Values estimated by a neural network for materials that may not exist (not simulated directly).

ML-r²SCAN run on Sr2Mg12Al5 (space group R-3m), neutral vacant Mg site, Mg-rich limit finished: energy of formation = 0.52 eV